# Neural-network predictions for materials that may not exist (not first-principles results)

KYS₂ (R3̄m, No. 166), Ba on the K site
functional: ML-DFT-HSE06
remark: further charges may be stable
transition level above valence band (+1/0): 3.24 eV